Machine-learning estimates, not calculations

ML-r2SCAN run on wurtzite AlN, vacancy-assisted diffusion of substitutional phosphorus on aluminum sites, q = -3 finished: migration barrier = 3.08 eV
estimated HSE06 run on β-Si3N4, S_i migration, q = +1 finished: migration barrier = 0.65 eV
ML-estimated r2SCAN run on zinc-blende CdTe, Ti_i migration, q = +2 finished: migration barrier = 1 eV
estimated HSE06 run on HfO2 (Pca2_1), potassium at an interstitial site next to substitutional nitrogen on the oxygen site (K_i–N_O) finished: binding energy (positive if bound) for Fermi energy at the conduction band edge = 0.11 eV
ML-predicted HSE06 run on Cu2O (Pn-3m), cobalt at an interstitial site next to substitutional lanthanum on the copper site (Co_i–La_Cu) finished: binding energy (positive if bound) for La_Cu^{•} + Co_i^{×} -> (La_Cu-Co_i)^{•} = 0.92 eV
estimated HSE06 run on rock-salt MgO, vanadium at an interstitial site next to substitutional sulfur on the oxygen site (remark: shallow levels aren't counted) finished: acceptor ionization energy (0/−1) = 6.47 eV
estimated HSE06 run on 2H-WSe2 (P6_3/mmc), substitutional silicon on the tungsten site next to substitutional rhenium on the tungsten site (Si_W–Re_W) finished: binding energy (positive if bound) for Re_W^{•} + Si_W′′ -> (Re_W-Si_W)′ = 0.8 eV
ML-estimated HSE06 run on zircon-type HfSiO4, substitutional phosphorus on the silicon site next to substitutional niobium on the silicon site (P_Si–Nb_Si) (remark: shallow levels aren't counted) finished: transition level ε(−2/−4) measured from the VBM = 6.64 eV
ML-estimated r2SCAN run on fcc Ni, vacancy-assisted diffusion of substitutional cadmium on nickel sites finished: migration barrier = 1.34 eV
surrogate HSE06 run on rhombohedral LaAlO3, Br_i migration, q = +1 finished: migration barrier = 1.39 eV
ML-estimated HSE06 run on 3C-SiC (F-43m), substitutional zirconium on the carbon site next to substitutional beryllium on the carbon site (Zr_C–Be_C) (remark: shallow levels aren't counted) finished: donor ionization energy (+1/0) = 1.14 eV
surrogate r2SCAN run on TiO2 (P42/mnm), Mo migration by the interstitial mechanism, rutile, charge +2 finished: migration barrier = 1.81 eV
ML-predicted HSE06 run on bixbyite In2O3 (Ia-3), indium-site vacancy next to substitutional tellurium on the oxygen site (V_In–Te_O) finished: binding energy (positive if bound) for Fermi level at the host's own trapped hole's level = 5.3 eV
ML-r2SCAN run on Ge (Fd-3m), Cd migration by the interstitial mechanism, diamond-cubic, charge 0 finished: migration barrier = 0.81 eV
ML-predicted HSE06 run on wurtzite GaN, carbon at an interstitial site next to substitutional silicon on the nitrogen site (C_i–Si_N) finished: binding energy (positive if bound) for Si_N^{•} + C_i^{••} -> (Si_N-C_i)^{•••} = 1.49 eV
ML-HSE06 run on C (Fd-3m), Bi on C's site next to interstitial H (remark: shallow levels aren't counted) finished: transition level ε(−1/−2) measured from the VBM = 5.15 eV